Estimated by a model fitted to DFT

Formula	Space group	System	Method	Remark	Result
fluorite CaF2	-	Ti on Ca's site next to interstitial Be	estimated HSE06	-	binding energy of the complex formed via Ti_Ca(0) + Be_i(+1) → Ti_Ca–Be_i(+1) 1.09 eV
hexagonal BN	-	complex of molybdenum on the boron site and interstitial fluorine	ML-predicted HSE06	-	binding energy (positive if they attract) (Fermi level at the valence band's top) 0.92 eV
AlAs	-	Si_As with a neighbouring V_As, q = -2, zinc-blende	surrogate r2SCAN	-	long-range migration barrier 2.7 eV
cubic GaSb	-	Fe on Ga's site next to K on Ga's site	ML-predicted HSE06	-	binding energy of the -3 complex -0.38 eV
wurtzite AlN	-	Be occupying one Al site next to the Fe_Al substitutional defect	ML-HSE06	-	association energy for Be_Al(0) + Fe_Al(+1) → Be_Al–Fe_Al(+1) 0.14 eV
diamond-cubic elemental silicon	-	interstitial vanadium diffusion, charge state +1	ML-r2SCAN meta-GGA	-	migration barrier 1.26 eV
monoclinic HfO2	-	barium in place of one hafnium atom paired with an extra, interstitial chromium atom	estimated HSE06	shallow levels aren't counted	+2/+1 transition level relative to the CBM (downward) 4.12 eV
zinc-blende InP	-	interstitial Co next to interstitial H	surrogate HSE06	-	binding energy with pair and constituents neutral 1.03 eV
GaN	P63mc	H_i carrying total charge -1, wurtzite	ML-predicted HSE06	-	long-range migration barrier 1.62 eV
α-quartz SiO2	-	Li at an interstitial site next to one Cu atom in an interstitial position	surrogate HSE06	shallow levels aren't counted	transition level above valence band (+3/+2) 0.89 eV
ZnSe	-	-1 state of Ga_Se bound to a nearest-neighbour Se vacancy, zinc-blende	ML-predicted r2SCAN	-	migration enthalpy 2.23 eV
α-Al2O3	-	Ca substituting for Al next to Lu on the Al site	ML-estimated HSE06	-	binding energy (positive if they attract) (Ca_Al(+1) + Lu_Al(+1) → Ca_Al–Lu_Al(+2)) 0.18 eV
rock-salt MgO	-	Sc on Mg's site next to Se on O's site	estimated HSE06	-	binding energy at E_F = the valence band's top -1.09 eV
zinc-blende GaP	F-43m	vacancy on the Ga sublattice next to Ti substituting for Ga	surrogate HSE06	shallow levels aren't counted	location of ε(-2/-3) above the valence band edge 1.86 eV
4H-SiC	P63mc	nearest-neighbor pair of a copper atom at an interstitial site and zirconium in place of one silicon atom	surrogate HSE06	shallow levels aren't counted	energy of the +1/0 transition below the conduction band bottom 0.69 eV
monoclinic ZrO2	-	Ga on Zr's site next to Mo on Zr's site	ML-predicted HSE06	shallow levels aren't counted	-1/-2 level, VBM-referenced 4.69 eV